Estimates from a network trained on simulations (not simulated directly).

Compound	Symmetry	Case	Functional	Energy required to interchange two atoms on nearby lattice sites [eV]
RhCaZnBi₂	Cmc2₁, #36	Ca–Rh antisite pair, charge: 0	ML-r²SCAN+rVV10	2.19
SmFe₂SiC	Cmcm, #63	Fe–Sm antisite pair, charge: 0	ML-r2SCAN	5.00
Ac₂Ru₂O₇	Fd3̄m, #227	Ac–Ru antisite pair, charge: 0	ML-r2SCAN	3.44
Na₂MgGaF₇	P1, #1	Ga–Mg antisite pair, charge: 0	ML-r2SCAN	0.41